Example 2.3. Sc17Sn4 has an ML-estimated melting point T_m of 2611 K.

Worth remembering: I3K3O2 has an ML-estimated melting point of 700 K.